Machine-learning estimates, not calculations

Formula & Symmetry & Case & Method & Result \\
\hline
o-HfO$_2$ & Pca2$_1$ & vanadium interstitial defect paired with an oxygen interstitial & surrogate HSE06 hybrid DFT & binding energy (Fermi level at the host's own trapped hole's level, energy released on pairing) -0.99 eV \\
cubic BN & - & Ta_B substitutional defect directly beside Sn substituting for B & ML-predicted HSE06 & fixed-charge binding energy (q = +3) -1.35 eV \\
bixbyite In2O3 & Ia-3 & complex of fluorine on the oxygen site and a carbon interstitial & ML-estimated HSE06 & binding energy evaluated at the conduction band's bottom 0.38 eV \\
hafnon, HfSiO4 & - & silicon vacancy beside a missing oxygen atom & surrogate HSE06 & binding energy evaluated at mid-gap 4.64 eV \\
wurtzite BeO & - & Ta substituting for Be directly beside the Na_i defect & estimated HSE06 & equilibrium binding energy at the valence band's top -1.92 eV \\
zinc-blende GaAs & - & first-neighbour pair formed by Li occupying one Ga site and one La atom in place of a host Ga atom & surrogate HSE06 & binding energy (positive if they attract) (La_Ga(0) + Li_Ga(-2) → La_Ga–Li_Ga(-2)) 0.12 eV \\
4H-SiC & - & I on Si's site next to P on C's site & ML-predicted HSE06 & binding energy, neutral complex from neutral partners 1.41 eV \\
wurtzite GaN & P63mc & Al_Ga-Fe_i complex & ML-predicted HSE06 & energy released by the reaction Al_Ga(0) + Fe_i(0) → Al_Ga–Fe_i(0) 0.04 eV \\
wurtzite AlN & - & 1NN complex of the Y-on-Al substitution with S occupying one N site & ML-predicted HSE06 & binding energy (positive if they attract) (S_N(0) + Y_Al(0) → S_N–Y_Al(0)) 0.17 eV \\
β-Ga2O3 & - & Re on Ga's site next to Se on O's site & ML-HSE06 & charge-neutral pair binding energy 0.22 eV \\
diamond cubic elemental silicon & - & complex formed by the oxygen interstitial and the vanadium interstitial & ML-estimated HSE06 & E$_{bind}$ (p-type limit, E$_F$ = E$_v$, > 0 is attractive) 0.58 eV \\
α-Al2O3 & R-3c & substitutional Mg on the Al site in the first coordination shell of a single Cu atom replacing Al & estimated HSE06 & binding energy of the -1 complex 0.25 eV \\
quartz (SiO2) & P3221 & Be_Si-Ga_Si pair & estimated HSE06 & charge-conserving binding energy for Be_Si(+1) + Ga_Si(0) → Be_Si–Ga_Si(+1) 1.42 eV \\
bulk 2H-WS2 & - & C atom at an interstitial site beside Mo replacing a W atom & ML-HSE06 & association energy for Mo_W(0) + C_i(0) → Mo_W–C_i(0) 0.29 eV \\
B3 AlAs & - & H_i interstitial beside an In_Al substitution & ML-predicted HSE06 & neutral complex dissociation energy 0.07 eV \\
HfZrO4 & Pc & Ge_Hf-Sc_Hf pair, an ordered alloy & ML-HSE06 & association energy for Ge_Hf(+1) + Sc_Hf(0) → Ge_Hf–Sc_Hf(+1) 0.28 eV \\